{"compound": "Be3Sb2P4", "space_group": "P2221", "method": "ML-r²SCAN+rVV10", "elastic shear modulus [GPa]": 54}
{"compound": "La3Th2In7Ga3Ge3", "space_group": "Imma, #74", "method": "ML-DFT (r2SCAN)", "elastic shear modulus [GPa]": 38}
{"compound": "Li4MnW3O12", "space_group": "P2, #3", "method": "ML-r²SCAN+U", "elastic shear modulus [GPa]": 54}
{"compound": "CaSc5Ga6", "space_group": "C2/m, #12", "method": "ML-DFT (r2SCAN)", "elastic shear modulus [GPa]": 35}